Estimates, from a fitted model

ML-estimated formation energy [eV/atom]:
BrFeO -1.3
Hf2Mn -0.15
As5Hf6 -1.1
Y2SO6 -3.1
Al2EuNi13Ti2 -0.39
ClFeHO (P6_3mc) -1.2
CuIr2Si -0.39
NaBiH4 (P-6) 0.01
Ta0.96Zr0.04C0.996 -0.75
Zr3AlS -1.0
CoCs4I6 -1.4
Cu2BrGa -0.32
BrSeTb -2.1
Na2Se3 -0.77
Nb4P3 -0.9
ClHo3O4 -3.7